Machine-learning estimates, not calculations

1. hexagonal NbN (10-10) deposited on Bi2O2Se (101): surrogate r²SCAN+rVV10 (remark: this method failed a lab check: work of separation) ideal work of separation (W_sep) 0.59 J/m^2
2. monoclinic MoO2 (010) deposited on CoSn2 (100): surrogate r²SCAN+rVV10 ideal work of separation (W_sep) 0.78 J/m^2
3. V5Si3 (110) deposited on RbH (110): surrogate r²SCAN+rVV10 (remark: this method failed a lab check: work of separation) ideal work of separation (W_sep) 0.95 J/m^2
4. Pd (111) deposited on PtSn (10-10): surrogate r²SCAN+rVV10 ideal work of separation (W_sep) 2.82 J/m^2
5. Ti3AlC2 (0001) deposited on CaZrO3 (100): surrogate r²SCAN+rVV10 (remark: this method failed a lab check: work of separation) ideal work of separation (W_sep) 2.46 J/m^2
6. Pm-3m YbIn(111) on Pnma CaSc2O4(001): surrogate r²SCAN+rVV10 (remark: this method failed a lab check: work of separation) ideal work of separation (W_sep) 1.29 J/m^2
7. Mg (0001) deposited on MoB2 (10-14): surrogate r²SCAN+rVV10 ideal work of separation (W_sep) 2.53 J/m^2
8. Pnma YCrO3(001) on Pnnm FeP2(001): surrogate r²SCAN+rVV10 ideal work of separation (W_sep) 1.95 J/m^2
9. Ir (111) bonded to Ta2Si (112): surrogate r²SCAN+rVV10 (remark: this method has passed no lab check, and failed one on pairs that react) separation work 5.09 J/m^2
10. Al (111) deposited on Sn (100): surrogate r²SCAN+rVV10 ideal work of separation (W_sep) 1.23 J/m^2
11. P42/n Nb3Si(100) on P3221 SiO2(10-10): surrogate r²SCAN+rVV10 (remark: this method failed a lab check: work of separation) ideal work of separation (W_sep) 2.97 J/m^2
12. Ga (001) deposited on PbI2 (0001) [4H polytype]: surrogate r²SCAN+rVV10 (remark: this method failed a lab check: work of separation) ideal work of separation (W_sep) 0.33 J/m^2
13. ErSb (100) deposited on TaC (100): surrogate r²SCAN+rVV10 ideal work of separation (W_sep) 1.42 J/m^2
14. Al3Sc (111) bonded to LiAlO2 (100): surrogate r²SCAN+rVV10 (remark: this method failed a lab check: a work of adhesion's change between two substrates) separation work 0.78 J/m^2
15. tetragonal ZrO2 (101) deposited on BaCO3 (001): surrogate r²SCAN+rVV10 ideal work of separation (W_sep) 0.41 J/m^2
16. Fm-3m Pd(111) on Fddd BaAu2P4(001): surrogate r²SCAN+rVV10 (remark: this method failed a lab check: work of separation) ideal work of separation (W_sep) 2.88 J/m^2
17. CoGa3 (100) deposited on AlSb (110): surrogate r²SCAN+rVV10 (remark: this method failed a lab check: work of separation) ideal work of separation (W_sep) 1.41 J/m^2
18. I4/mmm TaNi2(110) on Fd-3m ZrW2(100): surrogate r²SCAN+rVV10 ideal work of separation (W_sep) 4.59 J/m^2
19. R-3m Pt3Te4(0001) on P-3m1 ZrTe2(0001): surrogate r²SCAN+rVV10 ideal work of separation (W_sep) 0.44 J/m^2
20. Pt (110) deposited on Hf (10-11): surrogate r²SCAN+rVV10 ideal work of separation (W_sep) 6.37 J/m^2
21. P31c Si3N4(10-10) on Fm-3m NaI(110): surrogate r²SCAN+rVV10 ideal work of separation (W_sep) 1.01 J/m^2
22. Sr (111) bonded to diamond-structured C (110): surrogate r²SCAN+rVV10 (remark: this method failed its lab check) separation work 2.59 J/m^2
23. HoMg (100) deposited on Nb5Se4 (110): surrogate r²SCAN+rVV10 ideal work of separation (W_sep) 2.01 J/m^2
24. Pm-3m TbMg(111) on Pm-3m NbIr3(111): surrogate r²SCAN+rVV10 ideal work of separation (W_sep) 3.68 J/m^2
25. TiRe (100) deposited on CdTe (100): surrogate r²SCAN+rVV10 (remark: this method failed a lab check: work of separation) ideal work of separation (W_sep) 2.31 J/m^2
26. AlB2 (10-12) deposited on Pd4S (100): surrogate r²SCAN+rVV10 ideal work of separation (W_sep) 4.14 J/m^2
27. Pm-3m ZrRu(110) on P42/mmc PtS(101): surrogate r²SCAN+rVV10 (remark: this method failed a lab check: work of separation) ideal work of separation (W_sep) 3.13 J/m^2
28. Tc (10-11) deposited on YH2 (110): surrogate r²SCAN+rVV10 ideal work of separation (W_sep) 2.6 J/m^2
29. Ti2GaC (10-10) deposited on Nb3B4 (001): surrogate r²SCAN+rVV10 ideal work of separation (W_sep) 4.17 J/m^2
30. Ba4Ta2O9 (0001) deposited on Ag2SO4 (001): surrogate r²SCAN+rVV10 ideal work of separation (W_sep) 0.71 J/m^2
31. P-3m1 Tm2O2S(01-11) on P-3m1 MgI2(0001): surrogate r²SCAN+rVV10 ideal work of separation (W_sep) 0.23 J/m^2
32. Fe (100) deposited on LaLuO3 (001): surrogate r²SCAN+rVV10 (remark: this method failed a lab check: work of separation) ideal work of separation (W_sep) 1.6 J/m^2